Approximate values from a learned model for real and hypothetical materials:

[ML-r2SCAN meta-GGA] Co(BrO3)2 [P1]: Debye characteristic temperature from the first moment of the phonon spectrum = 683 K
[ML-r2SCAN+rVV10] MnPSe4 [C2/m]: Debye characteristic temperature from the first moment of the phonon spectrum = 345 K
[ML-r2SCAN+rVV10] Cu6BS2F19 [Cm, no. 8]: Debye characteristic temperature from the first moment of the phonon spectrum = 604 K
[ML-r2SCAN meta-GGA] Ti2Zn [Pnma]: Debye characteristic temperature from the first moment of the phonon spectrum = 357 K
[ML-r2SCAN meta-GGA] SrPdO3 [Cmcm]: Debye characteristic temperature from the first moment of the phonon spectrum = 658 K
[ML-r2SCAN+rVV10] NpHCl [R-3m, no. 166]: Debye characteristic temperature from the first moment of the phonon spectrum = 781 K
[ML-r2SCAN+U] Ti3Ca2Se8 [P-1, no. 2]: Debye characteristic temperature from the first moment of the phonon spectrum = 294 K
[ML-r2SCAN+rVV10] CdSe [P42/mnm]: Debye characteristic temperature from the first moment of the phonon spectrum = 232 K
[ML-r2SCAN meta-GGA] La2BiWO8 [P-1]: Debye characteristic temperature from the first moment of the phonon spectrum = 592 K
[ML-r2SCAN meta-GGA] Fe3Sr2O3Se2 [Pbam, no. 55]: Debye characteristic temperature from the first moment of the phonon spectrum = 401 K
[ML-r2SCAN meta-GGA] Sr2As2O5 [P21/c, no. 14]: Debye characteristic temperature from the first moment of the phonon spectrum = 570 K
[ML-r2SCAN meta-GGA] åkermanite-type CuSr2Si2O7: Debye characteristic temperature from the first moment of the phonon spectrum = 782 K
[ML-r2SCAN+U] ZrRb2F6 [Fm-3m, no. 225]: Debye characteristic temperature from the first moment of the phonon spectrum = 411 K
[ML-r2SCAN+rVV10] MgPmRbTe3 [Cmcm, no. 63]: Debye characteristic temperature from the first moment of the phonon spectrum = 210 K
[ML-r2SCAN+U] SmAsWO6 [P-31c, no. 163]: Debye characteristic temperature from the first moment of the phonon spectrum = 667 K
[ML-r2SCAN meta-GGA] Al2BeC2 [P3m1, no. 156]: Debye characteristic temperature from the first moment of the phonon spectrum = 1000 K